ML estimates (not simulated directly)

| Compound | Symmetry | Case | Functional | Remark | Result |
|---|---|---|---|---|---|
| Tl(0001) coating on BeO(11−20) | - | - | ML-r2SCAN+rVV10 | this method failed a lab check | separation work 0.3 J m⁻² |
| trigonal CaAs₂O₆ | P-31m | boron on the oxygen site (BO) | ML-DFT-HSE06 | further charges may be stable | (0/1-) level relative to the valence band maximum 4.2 eV |